ScMn24AlSi4 [P-43m] by ML-r2SCAN => Pugh ratio (K/G) 1.12
MgUGaCu2Se5 [P-1] by ML-r2SCAN => stabilisation energy of the electron polaron 43 meV
SrCa3WO6 [C2] by ML-r2SCAN => C66 56 GPa
Ru5Sn4Zn [P4/mmm] by ML-r2SCAN => R(550 nm) 46 %
GaGeNaO4 [R3], C in an interstitial position (C_i) by ML-r²SCAN, against HSE06's band edges => trap depth of the deepest defect level, relative to the nearest band edge 2.1 eV
B2MnNb2V [Pmma] by ML-r2SCAN => Im ε_inter at ħω = 0.75 eV 48
GePt2SnSr [P4/nmm] by ML-r2SCAN => R(633 nm) 64 %
O12PaRh3Ta2 [R-3m], 300 K by ML-r2SCAN => frequency at which the normalised accumulated lattice thermal conductivity reaches 50% 61 cm⁻¹
CK2Mg3O11V2 [P63/m] by ML-r²SCAN+U => maximum phonon frequency 1494 cm⁻¹
Ba3Ni4Sr [P4/mmm] by ML-r2SCAN => universal elastic anisotropy (AU) 1.0
BLi3O8P2 [C2/c], 300 K by ML-r2SCAN => anharmonic phonon line width in % of frequency (heat-capacity-weighted average) 2.1
CErFeGeMn [C2/m] by ML-r2SCAN => electronic DOS g(EF) 0.36 per eV per atom
Ag9Ga2Sr [I41/amd] by ML-r2SCAN => energy of the lowest-lying plasmon 8 eV
N6NbTm3Zr2 [C2/m] by ML-r2SCAN => minimum plasma energy ħω_p 3.9 eV
GaMn8Ti7 [Pm-3m] by ML-r2SCAN => Debye temp. 427 K
Ca3InO2 [Immm] by ML-r²SCAN+rVV10 => hyperbolic bandwidth 1.25 eV